Estimated by a model fitted to DFT

Calculations on cubic HfRu(111)/tetragonal NbPd₃(101) with ML-r2SCAN+rVV10 yield a work of separation of 5.3 J/m^2.